Estimated by a model fitted to DFT

{"compound": "diamond cubic Si", "space_group": "Fd-3m", "system": "interstitial Cl next to interstitial vanadium (V, which isn't a vacancy)", "method": "ML-estimated HSE06 hybrid DFT", "remark": "shallow levels aren't counted", "(2+/+) CTL above the VBM [eV]": 0.43}
{"compound": "rutile GeO2", "system": "Mn_i defect immediately neighbouring the Fe-on-Ge substitution", "method": "ML-predicted HSE06", "remark": "shallow levels aren't counted", "+3/+2 ionization level above the VBM [eV]": 0.97}
{"compound": "polar orthorhombic HfO2", "system": "F_O-La_Hf complex", "method": "ML-HSE06", "remark": "shallow levels aren't counted", "0/-2 level, VBM-referenced [eV]": 5.49}
{"compound": "wurtzite BeO", "system": "V_Be defect as a nearest neighbour of Sr at a site normally held by Be", "method": "ML-predicted HSE06", "remark": "shallow levels aren't counted", "+1/0 level, VBM-referenced [eV]": 1.29}
{"compound": "monoclinic ZrO2", "system": "In on Zr's site next to interstitial Fe", "method": "ML-predicted HSE06", "remark": "shallow levels aren't counted", "(-1/-2) level measured from the valence band maximum [eV]": 5.11}
{"compound": "rutile SnO2", "system": "one Y atom in place of a host Sn atom next to In at a site normally held by Sn", "method": "ML-estimated HSE06", "remark": "shallow levels aren't counted", "position of the -1/-2 level above the VBM [eV]": 1.44}
{"compound": "InGaZnO4", "space_group": "P2/m", "system": "Mg substituting for Ga paired with Ca substituting for Zn at nearest-neighbour distance, an ordered alloy", "method": "ML-HSE06", "remark": "shallow levels aren't counted", "transition level above valence band (+1/0) [eV]": 0.12}
{"compound": "zinc-blende BN", "system": "Zn occupying one B site paired with the C-on-B substitution at nearest-neighbour distance", "method": "ML-predicted HSE06", "remark": "shallow levels aren't counted", "energy of the 0/-2 transition above the valence band top [eV]": 5.59}
{"compound": "2H-WSe2", "space_group": "P63/mmc", "system": "Mo substituting for W beside a Ga_Se substitution", "method": "estimated HSE06", "remark": "shallow levels aren't counted", "+1/0 thermodynamic level (from VBM) [eV]": 0.12}
{"compound": "zinc-blende GaAs", "system": "Cl_As-O_As complex", "method": "ML-predicted HSE06", "remark": "shallow levels aren't counted", "(+1/0) level measured from the valence band maximum [eV]": 1.27}
{"compound": "rhombohedral LaAlO3", "system": "complex of Ag substituting for La and Fe on the Al site", "method": "estimated HSE06", "remark": "shallow levels aren't counted", "transition level above valence band (+1/0) [eV]": 0.65}
{"compound": "anatase TiO2", "system": "B on Ti's site next to Mg on Ti's site", "method": "ML-estimated HSE06", "remark": "shallow levels aren't counted", "0/-1 charge-state transition energy above the VBM [eV]": 1.09}
{"compound": "zinc-blende AlAs", "space_group": "F-43m", "system": "nearest-neighbor pair of tantalum at an aluminum site and beryllium substituting for aluminum", "method": "ML-predicted HSE06", "remark": "shallow levels aren't counted", "0/-1 level relative to the VBM [eV]": 1.7}
{"compound": "α-CaF2", "system": "V_F defect paired with a single Re atom replacing Ca at nearest-neighbour distance", "method": "ML-predicted HSE06", "remark": "shallow levels aren't counted", "E(+4/+3) − E_VBM [eV]": 2.26}
{"compound": "hexagonal La2O3", "space_group": "P-3m1", "system": "one As atom in place of a host La atom directly beside O at an interstitial site", "method": "ML-estimated HSE06", "remark": "shallow levels aren't counted", "-4/-6 level, VBM-referenced [eV]": 4.83}
{"compound": "α-Al2O3", "system": "Cu_i interstitial next to interstitial oxygen", "method": "surrogate HSE06", "remark": "shallow levels aren't counted", "ε(+3/+2) referenced to the valence band edge [eV]": 0.79}
{"compound": "cubic Y2O3", "system": "H_i-H_i complex", "method": "ML-estimated HSE06", "remark": "shallow levels aren't counted", "0/-2 charge-state transition energy above the VBM [eV]": 4.08}
{"compound": "4H-SiC", "space_group": "P63mc", "system": "vanadium (V, which isn't a vacancy) on Si's site next to interstitial Be", "method": "surrogate HSE", "remark": "shallow levels aren't counted", "E(2+/+) - E_VBM [eV]": 0.71}
{"compound": "beta-Ga2O3", "space_group": "C2/m", "system": "nearest-neighbor pair of a Li atom at an interstitial site and Sr at a Ga site", "method": "ML-estimated HSE06", "remark": "shallow levels aren't counted", "transition level above valence band (+1/0) [eV]": 0.62}
{"compound": "low quartz (SiO2)", "system": "Ca replacing a Si atom paired with a H atom at an interstitial site", "method": "ML-predicted HSE06", "remark": "shallow levels aren't counted", "0/-1 level relative to the VBM [eV]": 2.12}
{"compound": "diamond", "system": "germanium at a carbon site beside an iron atom occupying a carbon site", "method": "estimated HSE06", "remark": "shallow levels aren't counted", "ε(+1/0) referenced to the valence band edge [eV]": 1.84}
{"compound": "sinoite (Si2N2O)", "system": "Lu_Si-Co_i complex", "method": "surrogate HSE06", "remark": "shallow levels aren't counted", "energy of the 0/-1 transition above the valence band top [eV]": 5.56}
{"compound": "wurtzite ZnO", "system": "Nb substituting for Zn next to Sb replacing a Zn atom", "method": "ML-HSE06", "remark": "shallow levels aren't counted", "(+5/+4) level measured from the valence band maximum [eV]": 0.68}
{"compound": "wurtzite AlN", "space_group": "P63mc", "system": "substitutional Sc on the Al sublattice paired with Zr substituting for Al", "method": "estimated HSE06", "remark": "shallow levels aren't counted", "0/-1 level, VBM-referenced [eV]": 5.01}
{"compound": "zinc-blende SiGe", "space_group": "F-43m", "system": "B_Si substitution beside Ag substituting for Si, an ordered alloy", "method": "ML-HSE06", "remark": "shallow levels aren't counted", "E(-2/-3) − E_VBM [eV]": 1.07}
{"compound": "wurtzite GaN", "system": "C interstitial and a single F atom replacing N on neighbouring sites", "method": "surrogate HSE06", "remark": "shallow levels aren't counted", "+2/+1 level, VBM-referenced [eV]": 1.48}
{"compound": "bixbyite In2O3", "space_group": "Ia-3", "system": "extra, interstitial carbon atom beside a F_O substitution", "method": "ML-predicted HSE06", "remark": "shallow levels aren't counted", "transition level above valence band (+3/+1) [eV]": 1.98}
{"compound": "Cu2O", "space_group": "Pn-3m", "system": "Si on O's site next to interstitial Ni", "method": "estimated HSE06", "remark": "shallow levels aren't counted", "+2/+1 level relative to the VBM [eV]": 0.27}
{"compound": "tetragonal SrTiO3", "system": "Fe_Ti-Zn_Ti pair", "method": "ML-predicted HSE06", "remark": "shallow levels aren't counted", "E(-3/-4) − E_VBM [eV]": 3.26}
{"compound": "cubic Sc2O3", "space_group": "Ia-3", "system": "missing O atom beside a Sn atom occupying a Sc site", "method": "surrogate HSE06", "remark": "shallow levels aren't counted", "location of ε(+3/+1) above the valence band edge [eV]": 2.93}
{"compound": "HfZrO4", "space_group": "Pc", "system": "vacancy left by a missing Zr atom paired with the La-on-Zr substitution at nearest-neighbour distance, an ordered alloy", "method": "ML-HSE06", "remark": "shallow levels aren't counted", "transition level above valence band (0/-1) [eV]": 1.09}